V5Ta3O12S [P21/m]
functional: ML-DFT-r2SCAN
electron effective mass for density of states calculations: 5.7 m_0

Y3Hf4GaNi18Au3 [P1]
functional: ML-DFT-r2SCAN
K: 166 GPa